Machine-learning estimates for known or invented materials

FeMnMoF6 in P-31c by ML-r2SCAN+U → predicted band gap 3.2 eV
VOTe in P21/c by ML-r2SCAN+U (remark: without LO-TO splitting) → top optical phonon 557 cm-1
1L-α-In2Se3 (octahedral In down)/Os(0001) interface by ML-r2SCAN+rVV10 → unrelaxed work of separation 2.5 J/m²
TiAl(101) on VC(110) (rock salt structure) by ML-r2SCAN+rVV10 (remark: this method failed a lab check) → work of separation 4.9 J/m²
Hf6CrMg2 in P-62m by ML-r2SCAN → plasma frequency 2.3 eV
Sr2PtGe2 in Immm, (1 0 5) surface plane by ML-r2SCAN → surface energy 0.7 J/m2
CsRbGeO2S in C2/m, interstitial Cd by an ML model of the study of a defect (r2SCAN, against HSE06's band edges, with one trapped carrier's self-interaction removed) (remark: further charges may be stable) → defect's formation energy in mid-gap, under the growth that favours it 1.7 eV
interface of Al0.125Ga0.875As0.8125P0.1875 with Sn0.0625Ge0.9375, pseudomorphic on AlAs(110) by ML-HSE06 + spin-orbit coupling (remark: this method failed a lab check) → hole barrier from the first layer into the second -0.9 eV
Zn3Hf on amorphous ZrO2 by ML-r2SCAN (remark: a learned potential made the glass) → unrelaxed work of separation 1.8 J/m²
NiPt3Ga4 in Pm, (1 0 0) surface plane by ML-r2SCAN → surface energy 1.3 J/m2
ScVFe2P2O12 in I41/amd, at 300 K by ML-r2SCAN → isotopically pure lattice thermal conductivity 5 W/(m K)
Mg(TiO)2(PO4)2 in Pm by ML-r2SCAN+U → predicted band gap 3.5 eV
Ti5Fe2AlC5 in P4/mmm, (1 1 0) surface plane by ML-r2SCAN → work function 4.2 eV
amorphous Ge31As48Te21 by ML-HSE06 (remark: a learned potential made the glass) → predicted gap without tail states 1.4 eV
a-Al0.6Mg0.4O1.3/InGaAs2 interface by ML-r2SCAN with hybrid band edges (remark: a learned potential made the glass; this method failed a lab check) → electron barrier 2.8 eV
MgS0.875Te0.125/In0.375Ga0.625As on InP(001) by ML-HSE06 + spin-orbit coupling (remark: this method failed a lab check) → electron barrier from the first layer into the second -1.1 eV